Q: What does ML-HSE06 + spin-orbit coupling give for AlAs0.375P0.625/Al0.8125Ga0.1875As on InP(001)?
A: The estimated bandgap of AlAs₀.₃₇₅P₀.₆₂₅ is 1.50 eV.

Task: estimate the ML-HSE06 + spin-orbit coupling result for the GaSb/Al₀.₆₂₅Ga₀.₃₇₅Sb interface, strained to In₀.₈₇₅Al₀.₁₂₅As (001).
Answer: estimated bandgap of GaSb 0.64 eV

Task: estimate the ML-HSE06 + spin-orbit coupling result for the Al₀.₃₇₅Ga₀.₆₂₅As/In₀.₅Ga₀.₅As interface, strained to GaAs₀.₈₇₅P₀.₁₂₅ (110).
Answer: estimated bandgap of Al₀.₃₇₅Ga₀.₆₂₅As 1.84 eV

Q: What does ML-HSE06 + spin-orbit coupling give for the In₀.₆₂₅Al₀.₃₇₅As₀.₆₂₅Sb₀.₃₇₅/MgS₀.₈₁₂₅Te₀.₁₈₇₅ interface, strained to GaSb (001)?
A: The estimated bandgap of In₀.₆₂₅Al₀.₃₇₅As₀.₆₂₅Sb₀.₃₇₅ is 0.74 eV.

Q: What does ML-HSE06 + spin-orbit coupling give for AlAs0.125Sb0.875/AlAs0.3125Sb0.6875 on ZnTe(110)?
A: The estimated bandgap of AlAs₀.₁₂₅Sb₀.₈₇₅ is 1.44 eV.

Task: estimate the ML-HSE06 + spin-orbit coupling result for the In₀.₂₅Ga₀.₇₅P₀.₉₃₇₅Sb₀.₀₆₂₅/Ge interface, strained to Ge (110).
Answer: estimated bandgap of In₀.₂₅Ga₀.₇₅P₀.₉₃₇₅Sb₀.₀₆₂₅ 1.79 eV

Task: estimate the ML-HSE06 + spin-orbit coupling result for Cd0.5Mg0.5Te/MgTe on MgTe(110).
Answer: estimated bandgap of Cd₀.₅Mg₀.₅Te 2.09 eV

Q: What does ML-HSE06 + spin-orbit coupling give for the GaAs₀.₈₇₅P₀.₁₂₅/AlAs₀.₉₃₇₅Sb₀.₀₆₂₅ interface, strained to GaAs (001)?
A: The estimated bandgap of GaAs₀.₈₇₅P₀.₁₂₅ is 1.40 eV.

Task: estimate the ML-HSE06 + spin-orbit coupling result for the In₀.₄₃₇₅Ga₀.₅₆₂₅As/In₀.₉₃₇₅Ga₀.₀₆₂₅As interface, strained to InP (001).
Answer: estimated bandgap of In₀.₄₃₇₅Ga₀.₅₆₂₅As 0.63 eV

Q: What does ML-HSE06 + spin-orbit coupling give for the Ge/Si₀.₅₆₂₅Ge₀.₄₃₇₅ interface, strained to Zn₀.₅₆₂₅Cd₀.₄₃₇₅S (001)?
A: The estimated bandgap of Ge is 0.67 eV.

Task: estimate the ML-HSE06 + spin-orbit coupling result for the In₀.₅Al₀.₃₇₅Ga₀.₁₂₅As/In₀.₉₃₇₅Al₀.₀₆₂₅P interface, strained to InAs₀.₈₇₅P₀.₁₂₅ (110).
Answer: estimated bandgap of In₀.₅Al₀.₃₇₅Ga₀.₁₂₅As 0.71 eV

Task: estimate the ML-HSE06 + spin-orbit coupling result for In0.875Ga0.125P/Al0.3125Ga0.6875As0.375Sb0.625 on In0.875Al0.125As(001).
Answer: estimated bandgap of In₀.₈₇₅Ga₀.₁₂₅P 1.02 eV

Task: estimate the ML-HSE06 + spin-orbit coupling result for the In₀.₄₃₇₅Ga₀.₅₆₂₅As/In₀.₈₇₅Al₀.₁₂₅As₀.₃₇₅P₀.₆₂₅ interface, strained to Zn₀.₇₅Cd₀.₂₅Se (001).
Answer: estimated bandgap of In₀.₄₃₇₅Ga₀.₅₆₂₅As 0.76 eV

Task: estimate the ML-HSE06 + spin-orbit coupling result for the In₀.₀₆₂₅Ga₀.₉₃₇₅As₀.₅Sb₀.₅/AlAs interface, strained to GaAs (001).
Answer: estimated bandgap of In₀.₀₆₂₅Ga₀.₉₃₇₅As₀.₅Sb₀.₅ 0.76 eV

Task: estimate the ML-HSE06 + spin-orbit coupling result for the In₀.₅Ga₀.₅As₀.₇₅Sb₀.₂₅/In₀.₃₁₂₅Ga₀.₆₈₇₅Sb interface, strained to In₀.₆₈₇₅Ga₀.₃₁₂₅As (001).
Answer: estimated bandgap of In₀.₅Ga₀.₅As₀.₇₅Sb₀.₂₅ 0.378 eV

Task: estimate the ML-HSE06 + spin-orbit coupling result for In0.875Ga0.125As0.5625P0.4375/Cd0.0625Mg0.9375Se on In0.25Ga0.75As(110).
Answer: estimated bandgap of In₀.₈₇₅Ga₀.₁₂₅As₀.₅₆₂₅P₀.₄₃₇₅ 0.85 eV